Properties predicted by machine learning for known or invented materials (not calculations)

Calculations on bismuth niobium oxide (Bi₄Nb₂O₁₁) (P-1) (at 300 K) with ML-r2SCAN yield a monoisotopic lattice thermal conductivity of 1.28 W/(m K).
With ML-r²SCAN+rVV10, we obtain for MnSSb₂Se₃ (P1) (at 300 K) a monoisotopic lattice thermal conductivity of 1.12 W/(m K).
Calculations on lanthanum tin oxide (La₄SnO₈) (C2/m) (at 300 K) with ML-r²SCAN+U yield a monoisotopic lattice thermal conductivity of 4.5 W/(m K).
Calculations on Cs4Nd4SeS7 (P2) (at 300 K) with ML-r²SCAN+rVV10 yield a monoisotopic lattice thermal conductivity of 1.86 W/(m K).
With ML-r²SCAN+rVV10, we obtain for As₇GeSeSi₇ (C2/m) (at 300 K) a monoisotopic lattice thermal conductivity of 17.9 W/(m K).
Calculations on SrGa4O7 (P4/mmm) (at 300 K) with ML-r2SCAN yield a monoisotopic lattice thermal conductivity of 3.5 W/(m K).
Calculations on Cd₇K₃Sb₁₀Sn₆Tl (R3c) (temperature: 300) with ML-r2SCAN yield an isotope-pure κ_ph at T = 300 K, averaged over directions (BTE, r2SCAN) of 0.34 W/(m K).
Calculations on Ca3Al2P4 (C2/c) (at 300 K) with ML-r2SCAN yield a monoisotopic lattice thermal conductivity of 2.76 W/(m K).